Note: every value here is a machine-learned estimate of the named method's result; none was calculated or measured. Some random noise has been added.

The ML-HSE06 data give the pairing energy (neutral pair from neutral constituents, > 0 is attractive) for Ca on Si's site next to Zr on Si's site in diamond cubic Si (Fd-3m) as 2.21 eV.
For a substitutional tantalum atom adjacent to a substitutional palladium atom in diamond cubic silicon, the binding energy (positive if they attract) (between neutral defects) expected from ML-HSE06 is about 2.2 eV.
Evaluating the complex binding energy for neutral pair from neutral constituents (positive = bound) for As at a substitutional site adjacent to an interstitial Ag atom (As(Si)–Agᵢ) in elemental silicon-I with ML-HSE06 gives 0.0 eV.
Next is the complex formed by Si-site Y and an interstitial Na atom in zincblende SiGe (ordered alloy), where ML-HSE06 puts the complex binding energy for neutral pair from neutral constituents (positive means attraction) at about 2.0 eV.
Our ML-HSE06 estimate of the E_bind (neutral pair from neutral constituents, energy released on pairing) for the (As_Ge + Pd_i) complex in Ge (germanium) is about 0.5 eV.
Property: incremental interstitial binding energy; system: an interstitial Sc atom attached to a single Sb2V defect in diamond cubic Si (remark: all defects neutral); ML-HSE06 value: 2.6 eV.
When the complex formed by a substitutional aluminum dopant and a substitutional nitrogen dopant in diamond-cubic germanium (Fd-3m, cubic) is treated with ML-HSE06, the binding energy (positive if they attract) (between neutral defects) is 1.5 eV.
Within the ML-HSE06 approximation, the overall binding energy for the vacancy-dopant cluster MgAl2V in germanium (remark: all defects neutral) takes the value 2.4 eV.
When a defect pair of interstitial C and an O-for-Ge substitution in zinc-blende SiGe (F-43m, cubic, ordered alloy phase) is treated with ML-HSE06, the binding energy of the complex (neutral pair from neutral constituents, energy cost of separating the pair) is 2.7 eV.
Entry for a complex of a Sn substitutional on Si and a B interstitial defect (Sn_Si–Bᵢ) in zinc-blende Si₀.₅Ge₀.₅ (ordered alloy structure): ML-HSE06 association energy (neutral defects, isolated defects minus complex) = 0.2 eV.
For reference, the ML-HSE06 incremental binding energy (separate cluster and interstitial minus the combined complex, all neutral) for an extra O atom between lattice sites added to a vacancy decorated with one N on adjacent substitutional sites in diamond cubic Si (Fd-3m) is about 2.3 eV.
The ML-HSE06 result for the binding energy (positive if they attract) (between neutral defects) of the Bi_Ge–Ga_Si complex in zincblende SiGe (ordered alloy) is about 2.00 eV.
The binding energy (neutral defects, positive = bound) obtained with ML-HSE06 for an Al(Si)-Ru(Si) pair in diamond cubic elemental silicon is about 0.35 eV.
At the ML-HSE06 level, the full dissociation energy (cost of separating the cluster into a vacancy and individual dopants, all neutral) for the C2V cluster in Si-I is 1.3 eV.
This section concerns substitutional Ti complexed with Mn in an interstitial position in germanium, whose E$_{b}$ (neutral defects, > 0 is attractive) in ML-HSE06 is 2.9 eV.
As for a complex of one vacancy and three Sb and one S on adjoining lattice sites in silicon-I, the total binding energy (neutral cluster relative to all its separate neutral parts, positive if bound) with ML-HSE06 comes out at 7.3 eV.
In this work, the sequential binding energy (energy with which the preformed neutral cluster holds one further neutral interstitial) for the complex formed when a single Pt interstitial joins a dopant-vacancy complex of composition Mg4V in Si-I at the ML-HSE06 level is 2.9 eV.
Within the ML-HSE06 approximation, the incremental binding energy (separate cluster and interstitial minus the combined complex, all neutral) for the defect in diamond cubic Si (Fd-3m) made by adding a single W interstitial to a single AsV defect takes the value 3.5 eV.
